Estimated by a model fitted to DFT

Task: estimate the ML-predicted r2SCAN+rVV10 result for the K(110)–YVO4(100) interface (remark: this method failed a lab check: a work of adhesion's change between two substrates).
Answer: work of interfacial separation per unit area 0.7 J m-2

Task: estimate the ML-predicted r2SCAN+rVV10 result for P63/mmc PtSb(10-10) on P63/mmc TiSe(10-10).
Answer: interface separation energy 0.6 J m-2

Task: estimate the ML-predicted r2SCAN+rVV10 result for the Au(111)–Ca-terminated CaTiO3(010) interface (remark: this method failed a lab check: a work of adhesion's change between two substrates).
Answer: work of interfacial separation per unit area 0.9 J m-2

Q: What does ML-predicted r2SCAN+rVV10 give for Fd-3m YRh2(110) on Fm-3m ThSe(100)?
A: The interface separation energy is 2.8 J m-2.

Task: estimate the ML-predicted r2SCAN+rVV10 result for Pm-3m TmTl(111) on Fm-3m Pb(111).
Answer: interface separation energy 1.6 J m-2

Task: estimate the ML-predicted r2SCAN+rVV10 result for a film of ε-Ni3N(0001) on B1 CdO(100) (remark: this method failed a lab check: work of separation).
Answer: interface separation energy 2.1 J m-2

Task: estimate the ML-predicted r2SCAN+rVV10 result for a film of hexagonal Be(0001) on L12 PaIr3(111).
Answer: interface separation energy 4 J m-2

Task: estimate the ML-predicted r2SCAN+rVV10 result for Mo(110) on Pt-ended PtCoO2(0001) (delafossite structure) (remark: this method has passed no lab check, and failed one on pairs that react).
Answer: work of interfacial separation per unit area 6.6 J m-2

Task: estimate the ML-predicted r2SCAN+rVV10 result for a film of hexagonal Ru(10-11) on W5Si3-type V5Si3(110).
Answer: interface separation energy 5.7 J m-2

Task: estimate the ML-predicted r2SCAN+rVV10 result for a film of hexagonal PdTe(0001) on orthorhombic TlAgTe(001) (remark: this method failed a lab check: work of separation).
Answer: interface separation energy 1.1 J m-2

Task: estimate the ML-predicted r2SCAN+rVV10 result for a film of orthorhombic Zr3AlN(001) on cubic SrO(100) (remark: this method failed a lab check: work of separation).
Answer: interface separation energy 1 J m-2

Task: estimate the ML-predicted r2SCAN+rVV10 result for P63/mmc Zn(0001) on P4/nmm LaCuOS(001) (remark: this method failed a lab check: work of separation).
Answer: interface separation energy 1.4 J m-2

Task: estimate the ML-predicted r2SCAN+rVV10 result for Fm-3m ThP(100) on I41/amd Mo2N(001).
Answer: interface separation energy 2.9 J m-2

Q: What does ML-predicted r2SCAN+rVV10 give for a film of monoclinic TaAs2(10-1) on tetragonal PdHg(101)?
A: The interface separation energy is 1.4 J m-2.

Task: estimate the ML-predicted r2SCAN+rVV10 result for a film of tetragonal Nb5Se4(100) on B1 NdTe(100).
Answer: interface separation energy 0.5 J m-2

Task: estimate the ML-predicted r2SCAN+rVV10 result for a film of tetragonal Ir3Si(101) on hexagonal Ti2AlC(0001).
Answer: interface separation energy 6.3 J m-2

Task: estimate the ML-predicted r2SCAN+rVV10 result for a film of cubic Cu3Au(100) on monoclinic Ni3Sn4(001).
Answer: interface separation energy 2.6 J m-2

Task: estimate the ML-predicted r2SCAN+rVV10 result for P63mc Ru7B3(10-10) on I4/mmm WSi2(001).
Answer: interface separation energy 4.6 J m-2

Q: What does ML-predicted r2SCAN+rVV10 give for Cmcm Nb2B3(010) on Pnma NiGe(001)?
A: The interface separation energy is 3.6 J m-2.

Task: estimate the ML-predicted r2SCAN+rVV10 result for P4/mmm TiAl(110) on P4132 Nb3Al2C(110).
Answer: interface separation energy 3.5 J m-2

Q: What does ML-predicted r2SCAN+rVV10 give for a film of tetragonal PdHg(101) on rock-salt NiO(100) (remark: this method failed a lab check: work of separation)?
A: The interface separation energy is 1.1 J m-2.

Q: What does ML-predicted r2SCAN+rVV10 give for Pm-3m HfRu(110) on Fd-3m ZrW2(110)?
A: The interface separation energy is 4.8 J m-2.

Q: What does ML-predicted r2SCAN+rVV10 give for P4/nmm BiOCl(001) on Pnma ThSe2(100)?
A: The interface separation energy is 0.3 J m-2.

Task: estimate the ML-predicted r2SCAN+rVV10 result for a film of monoclinic CuAl(001) on cubic CdS(100) (remark: this method failed a lab check: work of separation).
Answer: interface separation energy 1.8 J m-2